Crystal, Functional, Specific interfacial energy [J/m²]
indium arsenide (100)–PtSn2 interface, ML-r2SCAN, 0.7
cadmium sulfide (0001)–ScCu2Ga interface, ML-r2SCAN, -1.4
aluminum antimonide (001)–tantalum monoboride interface, ML-r2SCAN, 2.0
zinc oxide (10-10)–MnNi3 interface, ML-r2SCAN, 2.3
germanium(100)–NbPt2 interface, ML-r2SCAN, 0.8
silicon(111)–ZrNi2Si2 interface, ML-r2SCAN, 1.0
diamond(100)–barium monosilicide interface, ML-r2SCAN, 4.0
beryllium telluride (110)–europium interface, ML-r2SCAN, -3.3
silicon(110)–LaPd5 interface, ML-r2SCAN, -1.1
cadmium sulfide (10-10)–AuIn2 interface, ML-r2SCAN, 0.5
"Au2Ga on Si(001), with segregated Al", ML-r2SCAN, 0.4
diamond(100)–cobalt aluminide interface, ML-r2SCAN, 4.1
Pt3Sn on InAs(001), ML-r2SCAN, 0.4
"Nb2AlC on Si(111), with segregated Sb", ML-r2SCAN, 0.6
gallium phosphide (100)–ScNiGa2 interface, ML-r2SCAN, 0.5
Ni2Ga3 on CdS(0001), ML-r2SCAN, 0.9